Estimates for ideal, clean interfaces

formula & functional & remark & work of separation (WoS) [J/m²] \\
\hline
IrSi(101) (Pnma)/LaTe(100) (Fm-3m) junction & ML-r2SCAN+rVV10 & - & 1.95 \\
HfB12(100) (Fm-3m)/MgSiN2(010) (Pna21) junction & ML-r2SCAN+rVV10 & this method failed a lab check: work of separation & 3.73 \\
Ca2Ta2O7(100) (Fd-3m)/Ag2BaSnSe4(001) (I222) junction & ML-r2SCAN+rVV10 & - & 1.12 \\
BaNbO3(100) (Pm-3m)/LaYO3(100) (Pnma) junction & ML-r2SCAN+rVV10 & this method failed a lab check: work of separation & 1.39 \\
La2BiO2(101) (I4/mmm)/GaN(11-20) (P63mc) junction & ML-r2SCAN+rVV10 & this method failed a lab check: work of separation & 1.41 \\
TaRu(110) (P4/mmm)/MgMoO4(110) (C2/m) junction & ML-r2SCAN+rVV10 & this method failed a lab check: work of separation & 1.81 \\
YCo5(0001) (P6/mmm)/Si2CN4(100) (Aea2) junction & ML-r2SCAN+rVV10 & this method failed a lab check: work of separation & 1.89 \\
Dy(0001) (P63/mmc)/KN3(100) (I4/mcm) junction & ML-r2SCAN+rVV10 & this method failed a lab check: work of separation & 1.24 \\